Output of a DFT surrogate (not calculations):

1. triclinic V₃Mg₇CsBr₃Cl₁₈ (space group P1̄): ML-r²SCAN+U energy of the lowest non-ferromagnetic order relative to the ferromagnetic state -2 meV per magnetic atom
2. monoclinic Mn₂NiTl₂O₆ (space group C2/m): ML-r²SCAN+U electron density-of-states effective mass 1.44 m_0